Formula & Symmetry & Case & Functional & Remark & Result \\
\hline
(0 1 0) orthorhombic C1 F1 Gd1 N2 surface & Cmcm, no. 63 & - & ML-r2SCAN & - & surface energy 0.62 J/m2 \\
tetragonal Mg2 O4 Si1 & I-4, no. 82 & O on the Mg site, in the growth that favours it most & ML-r2SCAN with HSE06 band edges & further charges may be stable & formation energy with Fermi level in mid gap 3.77 eV \\
hexagonal B2 Ir3 Sc1 & P-62m, no. 189 & - & ML-r2SCAN & - & plasma frequency 3.84 eV \\
rhombohedral C6H9AsO6 & R3c, no. 161 & - & ML-HSE06 & - & electronic permittivity 2.45 \\
cubic Ta & Im-3m, no. 229 & Hf at infinite dilution & ML-r2SCAN & - & heat of solution from its element 0.50 eV \\
Mo3Os/AlN (000-1) & - & - & ML-r2SCAN & - & interface energy 2.79 J/m² \\
Si16C17 & P31m & temperature: 300 & ML-r2SCAN & - & mean lattice thermal conductivity with one isotope of each element at 300 K by the Boltzmann equation in r2SCAN 280 W/(m K) \\
Ge0.65625Si0.34375/Si0.71875Ge0.1875Sn0.09375, (110) orientation, at the in-plane lattice constant of Si0.93Ge0.07 & - & - & ML-HSE06 with spin–orbit coupling & this method failed a lab check & hole barrier from the first layer into the second 0.13 eV \\
hexagonal Fe2 Si6 Ta1 & P-62m, no. 189 & - & ML-r2SCAN & - & formation energy -0.15 eV/atom \\
tetragonal O4 Sr1 W1 & I41/a, no. 88 & interstitial H atom & an ML model of the study of a defect (r2SCAN, against HSE06's band edges) & further charges may be stable & defect's formation energy in mid-gap, under the growth that favours it 1.16 eV \\
Fd-3m MgCu2(111) on Fm-3m NiSi2(110) & - & - & ML-r2SCAN+rVV10 & this method failed a lab check & work of separation 2.83 J/m² \\
monoclinic Cu2 Mg1 Se2 & P21, no. 4 & - & ML-r2SCAN & - & formation energy -0.62 eV/atom \\
Pt(111) on HfN(001) (rock salt structure) & - & - & ML-r2SCAN+rVV10 & this method failed a lab check & work of separation 4.50 J/m² \\
monoclinic Ca3 O6 W1 & C2/m, no. 12 & - & ML-r2SCAN & - & estimated band gap 3.50 eV \\
Pb2ZrTiO6 (100) (I4mm) [perovskite (110)] on Cu2O (110) (Pn-3m) & - & - & ML-r2SCAN+rVV10 with HSE06 band edges & - & valence offset (film less substrate) -1.47 eV \\
Hf2CoAl & Fm-3m & (331) surface & ML-r2SCAN & - & work function 4.01 eV \\